Neither calculated nor measured, every value below is a machine-learned model's estimate of what the named method would find. Some random noise has been added.

With exchange and correlation described by estimated HSE06, the binding energy (drop in energy from two distant neutral defects to one neutral pair) for a complex of N at an interstitial site and a single Zr atom replacing Ga at nearest-neighbour separation in GaP is 3.1 eV.
For reference, the estimated HSE06 pairing energy (isolated neutral defects minus neutral pair, positive if bound) for an extra Mo atom between lattice sites with the H_As substitutional defect as its nearest neighbour in zinc-blende AlAs is 2.38 eV.
Using estimated HSE06, we find that the binding energy for a defect pair in rutile TiO2 with an extra Pd atom between lattice sites next to the In-on-Ti substitution (remark: all defects neutral) is about 3.13 eV.
[estimated HSE06] The neutral-pair binding energy for a single Mo adatom immediately neighbouring an adsorbed Cl atom in monolayer WS2 is 4.1 eV.
Density functional theory with estimated HSE06 puts the pairwise binding energy for a pair of adjacent defects in rutile TiO2 comprising interstitial Au and one Ta atom in place of a host Ti atom (remark: all defects neutral) at 2.1 eV.
Applied to one Na atom in an interstitial position with the Si-on-O substitution as its nearest neighbour in Al2O3 (C2/m), estimated HSE06 gives the binding energy (neutral pair relative to its separate neutral parts, positive if bound) as 2.0 eV.
Estimated pair binding energy (neutral charge states, negative if unbound) for the nearest-neighbour pair of Se substituting for N and the Nb_B substitutional defect in bulk hexagonal BN (estimated HSE06): 2.2 eV.
Next is a single Li adatom adjacent to one Ge atom in place of a host W atom in monolayer WS2, where estimated HSE06 puts the pairing energy (isolated neutral defects minus neutral pair, positive if bound) at 2.0 eV.
For a complex of H at an interstitial site and Sb substituting for O at nearest-neighbour separation in crystalline InGaZnO4, with Ga and Zn ordered in rows, the pair dissociation energy (energy needed to split the neutral pair into isolated neutral defects) at the estimated HSE06 level of theory is 0.7 eV.
